Estimates only: a machine-learned model predicted what each named method would give, and no value below is a calculation or measurement. Some random noise has been added.

Going by surrogate r²SCAN, the relaxed interfacial work of separation for the Nb(110)/HfO2(-111) (baddeleyite type) interface with an amount of Cr equivalent to 0.91 ML (remark: not checked against measurements) should be 1.7 J/m².
We consider Ru(0001) on rutile-type RuO2(110) with 11.9 atoms/nm² of H trapped beneath the film (remark: this method has passed no lab check, and failed one on pairs that react), for which the surrogate r²SCAN+rVV10 relaxed separation work (lower of the values for leaving the impurity on the film or on the substrate) is 1.26 J/m².
Modelling Bi(0001) in contact with monoclinic tungsten trioxide-type WO3(-101) across an interface containing S at a dose of 2.6e14 cm^-2 (remark: this method failed a lab check: a work of adhesion's change between two substrates) with surrogate r²SCAN+rVV10, one finds that the relaxed work of separation (cost per unit area of detaching the film, with the impurity on the more favourable face) is 0.4 J/m².
At the surrogate r²SCAN+rVV10 level, the work of separation after relaxation for the Ir(111)-on-K2NiF4-type Sr2TiO4(001) interface carrying Cl at an areal density of 10.7 nm^-2 (remark: this method failed a lab check: a work of adhesion's change between two substrates) is 1.0 J/m².
Applied to the Ga(010)/CrB-type TaB(111) junction incorporating C at an areal density of 5.5 nm^-2 (remark: not checked against measurements), surrogate r²SCAN gives the relaxed separation work as 1.88 J/m².
For a system consisting of the Mo(110)/Ti-terminated tetragonal perovskite-type PbTiO3(100) interface after the addition of a sheet density of 1.1e15 Al atoms per cm² (remark: not checked against measurements), the surrogate r²SCAN relaxed separation energy per unit area is 1.3 J/m².
The predicted interfacial work of separation (both surfaces relaxed, impurity retained by the one that binds it more strongly) for the interface between Pd(111) and ZrO2(101) (tetragonal zirconia type) containing 11.0 atoms of F per square nanometre (remark: not checked against measurements), using surrogate r²SCAN, is 1.5 J/m².
The surrogate r²SCAN prediction for the relaxed film-substrate work of separation of a layer of NiAl(110) on a substrate of rock salt-type ZrC(001) with B at a coverage of 1/3 ML sandwiched between them (remark: not checked against measurements) is 3.1 J/m².
Result for the interface between Pb(111) and TaN(10-10) (tungsten carbide type) containing 3.6e14 Mg atoms per square centimetre (remark: this method has passed no lab check, and failed one on pairs that react), surrogate r²SCAN+rVV10 level, relaxed separation energy per unit area: 1.23 J/m².
The table lists the surrogate r²SCAN relaxed work of separation (cost per unit area of detaching the film, with the impurity on the more favourable face) for the Au(111)/O-terminated delafossite-type PtCoO2(0001) interface with 2.1 N atoms per square nanometre (remark: not checked against measurements) as 0.7 J/m².
Modelling Co(0001) deposited over a sheet density of 8.7e14 C atoms per cm² on delafossite-type PdCoO2(01-12) (remark: this method has passed no lab check, and failed one on pairs that react) with surrogate r²SCAN+rVV10, one finds that the impurity-modified work of separation is 1.7 J/m².
The surrogate r²SCAN+rVV10 relaxed film-substrate work of separation for the Pt(111)/lithium niobate-type LiNbO3(11-20) junction incorporating 9.8 atoms/nm² of H (remark: this method failed a lab check: a work of adhesion's change between two substrates) is about 0.66 J/m².
Surrogate r²SCAN puts the film-substrate work of separation (including relaxation, with the impurity remaining on the surface where it is more stable) for Ta(110)/fluorite-type CaF2(111) with 7.9 atoms of Si per square nanometre between film and substrate (remark: not checked against measurements) at 0.5 J/m².
Note on the In(101)/β-YF3-type YF3(111) junction incorporating an amount of S equivalent to 0.92 ML (remark: not checked against measurements): relaxed separation work with surrogate r²SCAN is 0.28 J/m².
For the relaxed work of separation (impurity left on the energetically preferred surface) of Al(001) in contact with rock salt-type MgO(001) across an interface containing 5.1 atoms of Si per square nanometre (remark: not checked against measurements), surrogate r²SCAN yields 0.29 J/m².
In the surrogate r²SCAN description of Au(001) deposited over 5.1 atoms of S per square nanometre on scheelite-type HfGeO4(001) (remark: not checked against measurements), the relaxed separation energy per unit area is 0.1 J/m².
Next is an overlayer of TiN(001) on fluorite-type NiSi2(110) with 7.3 atoms/nm² of S at the buried interface (remark: this method has passed no lab check, and failed one on pairs that react), where surrogate r²SCAN+rVV10 puts the work of separation at 1.4 J/m².
